Per our discussion, La3Zn2In2PO12 has an ML-estimated band gap of 3.96 eV.